Surrogate-model predictions for possibly hypothetical materials.

According to ML-r²SCAN shifted to the HSE06 gap with spin–orbit coupling, Ca2SiPo2S2 (space group P21/m) has a static electronic birefringence of 0.40.
At the ML-r²SCAN shifted to the HSE06 gap level, Ba2GaF8 (space group C2/m) shows a static electronic birefringence of 0.42.
According to ML-r²SCAN shifted to the HSE06 gap, BaVHSnO6 (space group P-1) has a static electronic birefringence of 0.070.
According to ML-r²SCAN+rVV10 shifted to the HSE06 gap, C14H18F6Br2O2 (space group P-1) has a static electronic birefringence of 0.145.
According to ML-r²SCAN+U shifted to the HSE06 gap, As2 Cd1 Ni1 O8 Sr1 (space group P$\bar{1}$, #2) has a static electronic birefringence of 0.038.
At the ML-r²SCAN+U shifted to the HSE06 gap level, Ag3 Cs2 Fe1 O4 (space group P2$_{1}$/c, #14) shows a static electronic birefringence of 0.055.
According to ML-r²SCAN shifted to the HSE06 gap, As4 Li9 Sb2 Sc3 (space group P$\bar{3}$m1, #164) has a static electronic birefringence of 0.189.
According to ML-r²SCAN+rVV10 shifted to the HSE06 gap, CsPaCl6 (space group R-3m) has a static electronic birefringence of 0.0081.
At the ML-r²SCAN shifted to the HSE06 gap level, Ba2 Cu15 O18 Ru1 Sc3 (space group P2$_{1}$/c, #14) shows a static electronic birefringence of 0.145.
According to ML-r²SCAN shifted to the HSE06 gap, O24 P6 S1 Y10 (space group P$\bar{3}$, #147) has a static electronic birefringence of 0.0137.
At the ML-r²SCAN+U shifted to the HSE06 gap level, Ag3Cr7O12 (space group P63/mcm) shows a static electronic birefringence of 0.037.
According to ML-r²SCAN+U shifted to the HSE06 gap, Ca3CoBiO6 (space group C2/c) has a static electronic birefringence of 0.154.
According to ML-r²SCAN shifted to the HSE06 gap, SnMo2O5 (space group P-1) has a static electronic birefringence of 0.48.
At the ML-r²SCAN+U shifted to the HSE06 gap level, Cr4 Ho1 O12 Tm3 (space group P2$_{1}$2$_{1}$2$_{1}$, #19) shows a static electronic birefringence of 0.0217.
At the ML-r²SCAN+rVV10 shifted to the HSE06 gap level, Br1 Cl6 Mg2 Rb3 (space group I4/mmm, #139) shows a static electronic birefringence of 0.0043.
At the ML-r²SCAN shifted to the HSE06 gap level, Fe3 Mn1 Se4 (space group Cm, #8) shows a static electronic birefringence of 0.145.
At the ML-r²SCAN+rVV10 shifted to the HSE06 gap level, Ag2 Ba1 Na2 P2 (space group R$\bar{3}$m, #166) shows a static electronic birefringence of 0.64.
According to ML-r²SCAN shifted to the HSE06 gap, Ag1 As2 F4 Na1 O4 (space group P2/c, #13) has a static electronic birefringence of 0.039.
According to ML-r²SCAN shifted to the HSE06 gap, Fe1 O9 P2 Pb1 Zn1 (space group P$\bar{1}$, #2) has a static electronic birefringence of 0.082.
According to ML-r²SCAN+rVV10 shifted to the HSE06 gap, As2 O6 U1 (space group C2/m, #12) has a static electronic birefringence of 0.159.
At the ML-r²SCAN+rVV10 shifted to the HSE06 gap level, Bi2 O6 Zn1 Zr1 (space group Pba2, #32) shows a static electronic birefringence of 0.069.
At the ML-r²SCAN+rVV10 shifted to the HSE06 gap level, Cl2 I4 Rb2 Tc1 (space group C2/m, #12) shows a static electronic birefringence of 0.239.
At the ML-r²SCAN shifted to the HSE06 gap level, Ca1 Co1 O5 P1 (space group P3$_{1}$21, #152) shows a static electronic birefringence of 0.096.
At the ML-r²SCAN+U shifted to the HSE06 gap level, Ba2 Cr1 Ge1 O6 (space group C2/m, #12) shows a static electronic birefringence of 0.191.
At the ML-r²SCAN+rVV10 shifted to the HSE06 gap level, Cs1 H6 Na1 Zr1 (space group P$\bar{3}$1c, #163) shows a static electronic birefringence of 0.061.
At the ML-r²SCAN shifted to the HSE06 gap with spin–orbit coupling level, ZnAl2Te4 (space group I-42m) shows a static electronic birefringence of 0.0222.
At the ML-r²SCAN+rVV10 shifted to the HSE06 gap level, B12H16Sb4Na (space group C2/c) shows a static electronic birefringence of 0.144.
At the ML-r²SCAN shifted to the HSE06 gap level, Na2 O7 Te2 (space group C2/m, #12) shows a static electronic birefringence of 0.064.
According to ML-r²SCAN+rVV10 shifted to the HSE06 gap, ordered Rb$_{0.75}$K$_{0.25}$TlCl$_{2}$ (space group R$\bar{3}$m, #166) has a static electronic birefringence of 0.0039.
At the ML-r²SCAN shifted to the HSE06 gap level, Fr4MgCdH8 (space group P-1) shows a static electronic birefringence of 0.0137.
At the ML-r²SCAN+U shifted to the HSE06 gap level, La2 Lu1 Mn1 O6 (space group C2/m, #12) shows a static electronic birefringence of 0.111.
According to ML-r²SCAN+U shifted to the HSE06 gap, Ag8 Co7 Li1 O16 (space group Pmna, #53) has a static electronic birefringence of 0.067.